C16H16S2 (space group P21/c); ML-r2SCAN+rVV10; bulk modulus B: 11.1 GPa
La6CoBa2 (space group Fm-3m); ML-r2SCAN; bulk modulus B: 18.3 GPa
WCoBe (space group #74); ML-r2SCAN; bulk modulus B: 247 GPa
Nb4NiP (space group P4/mcc); ML-r2SCAN; bulk modulus B: 209 GPa